Surrogate-model predictions

{"formula": "zinc-blende GaAs", "sg": "F-43m", "case": "first-neighbour pair formed by the Li_i defect and a single Cu interstitial", "xc": "ML-predicted HSE06", "remark": "shallow levels aren't counted", "ε(+2/0) referenced to the valence band edge [eV]": 0.96}
{"formula": "bulk hexagonal BN", "case": "Mg on B's site next to Mo on B's site", "xc": "surrogate HSE06", "fixed-charge binding energy for Mg_B(0) + Mo_B(+2) → Mg_B–Mo_B(+2) [eV]": 2.18}